Estimated by a model fitted to DFT

With estimated r2SCAN+rVV10, we obtain for Pm-3m AuZn(100) on Pnma PtGe(101) a work of separation of 2.5 J/m².

Calculations on Pnma Ir2Si(010) on Fm-3m GeTe(110) with estimated r2SCAN+rVV10 (remark: this method failed a lab check: work of separation) yield a work of separation of 2 J/m².

With estimated r2SCAN+rVV10, we obtain for Pnma ZrPtGe(100) on F-43m CuI(100) (remark: this method failed a lab check: work of separation) a work of separation of 1.7 J/m².

With estimated r2SCAN+rVV10, we obtain for Pm-3m YPd3(100) on Im-3m Li(111) a work of separation of 2.8 J/m².

Calculations on Pm-3m ZrRh$_{3}$(111) on Fm-3m Pt(110) with estimated r2SCAN+rVV10 yield a work of separation of 4.4 J/m².

With estimated r2SCAN+rVV10, we obtain for P6/mmm BaAg5(10-10) on I4/mmm Ca4P2O(001) (remark: this method failed a lab check: work of separation) a work of separation of 1.1 J/m².

With estimated r2SCAN+rVV10, we obtain for Fm-3m ScB$_{12}$(100) on Fm-3m ScAs(100) a work of separation of 1.8 J/m².

Calculations on Fm-3m Ni(111) on Fm-3m Cs$_{2}$TeCl$_{6}$(111) with estimated r2SCAN+rVV10 (remark: this method failed a lab check: work of separation) yield a work of separation of 0.8 J/m².

With estimated r2SCAN+rVV10, we obtain for Ca(111) on VN(001) (rock salt structure) (remark: this method has passed no lab check, and failed one on pairs that react) a work of separation of 1.6 J/m².

With estimated r2SCAN+rVV10, we obtain for P4/mmm SrNb$_{4}$O$_{6}$(001) on I4/mmm Sr$_{4}$P$_{2}$O(001) (remark: this method failed a lab check: work of separation) a work of separation of 1.6 J/m².

Calculations on Cmcm DyCl3(001) on P63/mmc LiO(0001) with estimated r2SCAN+rVV10 yield a work of separation of 0.5 J/m².

With estimated r2SCAN+rVV10, we obtain for Immm V3B4(001) on F-43m GaN(100) (remark: this method failed a lab check: work of separation) a work of separation of 4.7 J/m².

Calculations on the lithium niobate-type LiTaO$_{3}$(11−20)/Hf(0001) interface with estimated r2SCAN+rVV10 (remark: this method failed a lab check: a work of adhesion's change between two substrates) yield a work of separation of 2.7 J/m².

Calculations on P21/m TaS3(10-1) on F-43m SiC(110) with estimated r2SCAN+rVV10 (remark: this method failed a lab check: work of separation) yield a work of separation of 0.4 J/m².

With estimated r2SCAN+rVV10, we obtain for P-6m2 WC(10-10) on P6/mmm BaAg$_{5}$(0001) a work of separation of 2.4 J/m².

With estimated r2SCAN+rVV10, we obtain for P4/mmm CoPt(001) on Fm-3m ScB$_{12}$(111) a work of separation of 5.9 J/m².

With estimated r2SCAN+rVV10, we obtain for Pm-3m LaZn(110) on P63/mmc Mg(0001) a work of separation of 1.5 J/m².

Calculations on the Ta-terminated aluminium diboride-type TaB$_{2}$(0001)/La(001) interface with estimated r2SCAN+rVV10 (remark: this method has passed no lab check, and failed one on pairs that react) yield a work of separation of 2.9 J/m².

With estimated r2SCAN+rVV10, we obtain for I4/mcm Zr$_{2}$Ni(110) on P4/nmm TaMoN(001) a work of separation of 2.8 J/m².

Calculations on the lithiophosphate-type Li$_{3}$PO$_{4}$(110)/RuAl(110) interface with estimated r2SCAN+rVV10 (remark: this method failed a lab check: a work of adhesion's change between two substrates) yield a work of separation of 0.5 J/m².

Calculations on P4/mmm FePt(101) on Fm-3m TiN(100) with estimated r2SCAN+rVV10 yield a work of separation of 2 J/m².

Calculations on I-43m Pd$_{16}$S$_{7}$(110) on Pm-3m ScPt(110) with estimated r2SCAN+rVV10 yield a work of separation of 3.2 J/m².

With estimated r2SCAN+rVV10, we obtain for Pm-3m VIr3(111) on Pm-3m LaZn(110) a work of separation of 3.6 J/m².

With estimated r2SCAN+rVV10, we obtain for the rock salt-type KCl(110)/Ti(0001) interface (remark: this method failed a lab check: a work of adhesion's change between two substrates) a work of separation of 0.7 J/m².